Machine-learning estimates

Calculations on the Sc(0001)/antimonene monolayer junction with ML-r2SCAN+rVV10 yield a work per unit area to rigidly separate the interface of 3.53 J/m².
With ML-r2SCAN+rVV10, we obtain for the Ag(110)/SnSe₂ monolayer junction a work per unit area to rigidly separate the interface of 1.09 J/m².